Estimates for ideal, clean interfaces

Crystal & Method & Remark & Work of separation [J/m²] \\
\hline
film of orthorhombic SrNbO$_{3}$(010) on orthorhombic InGaN$_{2}$(100) [wurtzite (11-20)] & surrogate r2SCAN+rVV10 & this method failed a lab check: work of separation & 2.66 \\
film of monoclinic As$_{2}$Se$_{3}$(010) on monoclinic Lu$_{2}$WO$_{6}$(001) & surrogate r2SCAN+rVV10 & - & 0.4 \\
Ga(010) on a Nb$_{2}$C(01$\bar{1}$2) (anti-CdI2 structure) substrate & surrogate r2SCAN+rVV10 & this method has passed no lab check, and failed one on pairs that react & 3.3 \\
Cd(0001) on PbF2(111) (fluorite structure) & surrogate r2SCAN+rVV10 & this method failed a lab check: a work of adhesion's change between two substrates & 0.41 \\
film of rhombohedral Bi(01$\bar{1}$2) on cubic LaPt$_{2}$(110) & surrogate r2SCAN+rVV10 & - & 1.8 \\
film of L12 CuAu$_{3}$(100) on orthorhombic In$_{4}$Se$_{3}$(010) & surrogate r2SCAN+rVV10 & this method failed a lab check: work of separation & 0.92 \\
film of AlB2-type ThNi$_{2}$(0001) on hexagonal Zn(0001) & surrogate r2SCAN+rVV10 & - & 3.14 \\
film of fcc Au(110) on bcc Mo(100) & surrogate r2SCAN+rVV10 & - & 3.79 \\
film of fcc Au(110) on hexagonal AuSn(10$\bar{1}$1) & surrogate r2SCAN+rVV10 & - & 1.93 \\
film of tetragonal Ti$_{3}$Ge(101) on fcc Au(111) & surrogate r2SCAN+rVV10 & - & 3.44 \\
P63/mcm Hf5Si3(0001) on Pm-3m ScPd3(100) & surrogate r2SCAN+rVV10 & - & 4.36 \\
film of L12 Ni$_{3}$Si(111) on hexagonal YCu$_{5}$(0001) & surrogate r2SCAN+rVV10 & - & 3.83 \\
Re(0001) on a WSi-terminated W$_{5}$Si$_{3}$(110) (W5Si3 structure) substrate & surrogate r2SCAN+rVV10 & this method has passed no lab check, and failed one on pairs that react & 5.04 \\
Na(110) on an Al-terminated AlB$_{2}$(0001) (aluminium diboride structure) substrate & surrogate r2SCAN+rVV10 & this method has passed no lab check, and failed one on pairs that react & 0.95 \\
I4/mmm WSi2(110) on Immm Na2PtO2(001) & surrogate r2SCAN+rVV10 & this method failed a lab check: work of separation & 0.87 \\
film of cubic SrTl(110) on trigonal Ni$_{2}$In$_{3}$(10$\bar{1}$0) & surrogate r2SCAN+rVV10 & - & 1.74 \\